ML-r²SCAN+rVV10 gives Os(0001)/single-layer PbI2 a rigid work of separation of 0.61 J m-2.